Cs3Np2Te6Tl (#12) was studied in ML-r2SCAN+rVV10, where its distance to the next conduction band of its spin equals 0.02 eV. Lu3Ta3In2CoWO18 (P1) was studied in ML-r2SCAN+U, where its distance to the next conduction band of its spin equals 0.16 eV. Ni3O12Pd3Te2 (#199) was studied in ML-r2SCAN+U, where its distance to the next conduction band of its spin equals 0.05 eV. Within ML-r2SCAN meta-GGA, MnO8Pd3 (#166) is found to have a distance to the next conduction band of its spin of 0.09 eV.